Values estimated by a neural network for real and hypothetical materials (not first-principles results)

With ML-r2SCAN, we obtain for a single Ho ↔ C site swap in Ho4CSe3 [Cmmm] (charge: 0) an energy required to interchange two atoms on nearby lattice sites of 8.42 eV. With ML-r2SCAN, we obtain for SrZrSnRh6 [P4/mmm] a plasma frequency ωp of 3.88 eV. Calculations on the interface between amorphous La0.9Al0.1O1.5 and WS2 monolayer with ML-r2SCAN with hybrid band edges (remark: a learned potential made the glass; this method failed a lab check) yield a conduction band offset (La0.9Al0.1O1.5 relative to WS2) of 3.46 eV. With ML-r2SCAN with HSE06's shift, we obtain for amorphous Al31.9Si6.2Mg3.5La2.7O31.2N24.5 (remark: a learned potential made the glass; this method failed a lab check) an estimated Eg (Tauc) of 4.72 eV.